Estimates, from a fitted model

For each compound: ML-estimated a lattice parameter [ångströms]; ML-estimated hardness [GPa]; ML-estimated volume per atom [Å³]; ML-estimated melting temperature [K]
Na₂Bi₂Ti₃O₁₀ [I4/mmm] 4.171 5.2 12.4 1419
N₅Rh [F4̄3m] 8.69 6.2 12.6 602
Tb₃InFeS₇ [P6₃] 9.99 3.90 21 1605
Pr0.98Sb0.81Te0.61O0.6 [P4/nmm] 4.248 3.47 26 1675
GaAs2O9 [P63] 7.93 3.72 15.9 666
Rb₃Sb₂Pd₃ [R3̄m] 6.43 1.66 31 1003
HoRh3 [Pm-3m] 4.006 2.06 16.1 1942
K₄PdI₆ [R3̄c] 11.56 0.63 40 700
Mg₀.₃₉Sc₀.₆₁B₂ [P6/mmm] 3.615 20.4 9.8 2335
Na₈CeS₆ [R3̄] 8.35 1.33 23 1250
Zr₄Ni₇Pd [Fd3̄m] 7.55 8.1 14.3 1606
Sr₃Nb₆Ge₄O₂₆ [P6̄2m] 8.17 6.8 13.6 1662
HfCr₀.₂₂Al₁.₇₈ [P6₃/mmc] 5.692 6.9 17.2 1770
NaCaP [P6̄2m] 7.81 3.52 23 1482
HoPt2Bi2 [I4/mmm] 4.968 2.78 23 1483
Li₃LaSb₂ [P3̄m1] 4.618 2.79 23 1440
HfPd₁.₆₇As₀.₃₃ [P6̄2m] 8.68 5.4 16.7 1784
Lu₃MnAlS₇ [P6₃] 9.66 4.36 20 1633
Rb₃Nb₂Cl₉ [P6₃/mmc] 7.59 1.32 28 873
EuFe2As1.92P0.08 [I4/mmm] 3.936 3.60 18.4 1422
CeRhSi₅ [P4/mmm] 4.490 8.3 17.2 1621
Fe₃AlGe₂ [P6/mmm] 4.904 9.0 13.4 1361
Fe0.1Mn0.9S [Fm-3m] 6.79 2.12 18.5 1591
NdCr₂Si₂C [P4/mmm] 3.937 8.9 14.3 1844